Machine-learning estimates, not calculations

## monoclinic HfO2, N atom at an interstitial site beside a F interstitial
ML-estimated HSE06 results
binding energy for all-neutral constituents: 2.26 eV